These calculated values have been blurred a little, so none is exact

According to approximate HSE06, a single Ta atom replacing Hf and one N atom in place of a host O atom on neighbouring sites in polar orthorhombic HfO2 has a fixed-charge binding energy for N_O(-1) + Ta_Hf(0) → N_O–Ta_Hf(-1) of 0.25 eV.
According to approximate HSE06, Si_i, q = +4 in rutile TiO2 has a long-range migration barrier (along [0 0 1]) of 0.34 eV.
At the approximate HSE06 level, a nearest-neighbor pair of interstitial F and a Ca atom occupying a Ga site in wurtzite GaN [P63mc] (remark: Ca_Ga–F_i(+1) can rearrange into a lower defect; Ca_Ga–F_i(0) can rearrange into a lower defect; Ca_Ga–F_i can rearrange into a lower defect) shows a transition level above valence band (+1/0) of 0.35 eV.
At the approximate r2SCAN level, vacancy-assisted Cl on O sites (with V_O) carrying total charge +1 in GeO2 [P3121] (α-quartz) shows a hopping barrier for long-range diffusion (along [0 0 1]) of 3.67 eV.
According to approximate HSE06, the N_O-S_O complex in β-Ga2O3 (remark: N_O–S_O(+5) may not be converged; the host may rearrange around N_O–S_O(+5); S_O(+4) may not be converged; the host may rearrange around S_O(+4)) has a pair binding energy at total charge +5 of 0.95 eV.
At the approximate HSE06 level, the 1NN complex of one Al atom in place of a host Si atom with B substituting for Si in alpha-quartz SiO2 shows a -1/-2 level relative to the VBM of 4.13 eV.
At the approximate HSE06 level, an aluminum vacancy in α-Al2O3 (remark: v_Al can rearrange into a lower defect) shows a transition level above valence band (0/-1) of 1.94 eV.
At the approximate r2SCAN level, Mn on interstitial sites in charge state +1 in cuprite Cu2O (unpaired electrons: 4) (remark: In r2SCAN a form with the displaced host atom further from the guest, or the host further rearranged, lies up to 0.3 eV below the lowest compact form) shows a migration enthalpy (in all three dimensions) of 0.24 eV.
At the approximate HSE06 level, the P_Si-O_i complex in 4H-SiC shows a binding energy evaluated at the valence band's top of -0.14 eV.
At the approximate r2SCAN level, diffusing W interstitials with charge +1 in CdTe [F-43m] (zinc-blende, unpaired electrons: 3) (remark: The search reached its limit of time before it had tried every likely hop, so a lower path is likelier than usual; If the spin changes on the way, to 5 unpaired electrons, the barrier in r2SCAN could be as low as 0.75 eV) shows a migration barrier (in all three dimensions) of 0.98 eV.
At the approximate HSE06 level, substitutional N on the O site immediately neighbouring Sn at a site normally held by Ga in InGaZnO4 [P2/m] (an ordered alloy) shows a binding energy (positive if they attract) (N_O(0) + Sn_Ga(+1) → N_O–Sn_Ga(+1)) of -0.08 eV.
According to approximate HSE06, Ga at a Hf site next to Ti on the Hf site in HfZrO4 [Pc] (an ordered alloy) has a binding energy for Ga_Hf(-1) + Ti_Hf(-2) → Ga_Hf–Ti_Hf(-3) of 0.15 eV.
At the approximate r2SCAN level, the Ga interstitial carrying total charge +3 in BeO [P63mc] (wurtzite) shows a migration barrier (within the (0 0 1) plane) of 1.48 eV.
According to approximate r2SCAN, W(Ti) diffusing via V(Ti) in C54 TiSi2 (remark: In r2SCAN the search met a form with two or more host atoms on other elements' sites, 1.3 eV under the path's top) has a rate-limiting migration barrier (in all three dimensions) of 5.07 eV.
According to approximate HSE06, a F_i interstitial beside a vacancy on the Ge site in zinc-blende SiGe (an ordered alloy) (remark: v_Ge–F_i can rearrange into a lower defect) has a transition level below conduction band (-1/-2) of -0.05 eV.
At the approximate r2SCAN level, Mg(i)^+2 in wurtzite ZnO shows an activation energy for migration (within the (0 0 1) plane) of 0.76 eV.
At the approximate HSE06 level, the nearest-neighbour configuration of H at an interstitial site and an extra H atom between lattice sites in zinc-blende GaP shows a binding energy at E_F = the valence band's top of -0.19 eV.
At the approximate HSE06 level, a vacancy left by a missing O atom paired with substitutional B on the Si site at nearest-neighbour distance in hafnon, HfSiO4 shows an energy lowering upon pairing, B_Si(-1) + v_O(+1) → B_Si–v_O(0) of 1.72 eV.
At the approximate HSE06 level, carbon at an oxygen site next to nitrogen in place of one oxygen atom in bixbyite In2O3 [Ia-3] (remark: C_O–N_O(+5) may not be converged; the host may rearrange around C_O(+4)) shows a fixed-charge binding energy for C_O(+4) + N_O(+1) → C_O–N_O(+5) of 2.98 eV.
At the approximate HSE06 level, the C_As-Zn_Ga complex in cubic GaAs shows a pair binding energy for a Fermi level at the valence band's top of -0.66 eV.
According to approximate r2SCAN, Au migration by the vacancy mechanism in Al [Fm-3m] (fcc, on Al's site, paired with a vacancy of Al) has a kinetic barrier to long-range diffusion (in all three dimensions) of 0.82 eV.
At the approximate HSE06 level, one C atom in place of a host N atom and Ga on the Al sublattice side by side in wurtzite AlN shows a binding energy (positive if they attract) (C_N(0) + Ga_Al(0) → C_N–Ga_Al(0)) of 0.39 eV.
According to approximate HSE06, C substituting for O adjacent to the C-on-O substitution in monoclinic ZrO2 [P21/c] (remark: C_O–C_O(+6) may not be converged; a level of C_O–C_O may be missing) has a transition level above valence band (+6/+4) of 1.51 eV.
According to approximate r2SCAN, silicon hopping via vacancies in Pt [Fm-3m] (fcc, on Pt's site, paired with a vacancy of Pt) (remark: The final single points moved r2SCAN's barrier by -0.10 eV, so it depends on the k-points, or on which electronic state a run finds) has a long-range migration barrier (in all three dimensions) of 0.15 eV.